{"formula": "NaFe4Pt2", "sg": "P42/mnm", "case": "(100) surface", "xc": "ML-r2SCAN", "surface formation energy [J/m²]": 1.3}